According to ML-r2SCAN, La4Rh3Si5 (space group C2/m) has a lateral contraction ratio ν of 0.314.
At the ML-r²SCAN+rVV10 level, Ba5P2OSe (space group Cmc21) shows a lateral contraction ratio ν of 0.308.
At the ML-r2SCAN level, Ca2SiAs3Pd2 (space group Pm) shows a lateral contraction ratio ν of 0.329.
According to ML-r2SCAN, zinc diarsenide (space group C2/c) has a lateral contraction ratio ν of 0.247.
According to ML-r2SCAN, CoGaSe (space group Pmn21) has a lateral contraction ratio ν of 0.222.
At the ML-r2SCAN level, La3Mg3IrGeAg (space group P-6) shows a lateral contraction ratio ν of 0.303.
According to ML-r²SCAN+rVV10, MgSb2S4 (space group C2/m) has a lateral contraction ratio ν of 0.272.
According to ML-r2SCAN, Ti6Al4Ni3Rh5 (space group Fd-3m) has a lateral contraction ratio ν of 0.316.
At the ML-r2SCAN level, Ba5NiIrAu9 (space group C222) shows a lateral contraction ratio ν of 0.340.
At the ML-r2SCAN level, Al2SnO4 (space group Cm) shows a lateral contraction ratio ν of 0.260.
At the ML-r2SCAN level, Ni15GaAl4 (space group P4/mmm) shows a lateral contraction ratio ν of 0.289.
At the ML-r2SCAN level, Ca2Th2N3 (space group R-3m) shows a lateral contraction ratio ν of 0.302.
According to ML-r2SCAN, Y2Zr8AuS (space group P4mm) has a lateral contraction ratio ν of 0.305.
At the ML-r²SCAN+rVV10 level, Ac3C3Cl2 (space group C2/m) shows a lateral contraction ratio ν of 0.302.
According to ML-r²SCAN+rVV10, C3H6N6O (space group P21/c) has a lateral contraction ratio ν of 0.305.
According to ML-r²SCAN+rVV10, Pt2As3 (space group R-3c) has a lateral contraction ratio ν of 0.341.